orthorhombic MgSrBaAs$_2$ (No. 36)
functional: ML-r²SCAN and r²SCAN+rVV10
ε$_{inf}$: 7.77